These calculated values have been blurred a little, so none is exact

* HfO2 in P21/c, Li migration by the interstitial mechanism, monoclinic, charge +1: approximate r2SCAN migration barrier (within the (1 0 0) plane) 1.54 eV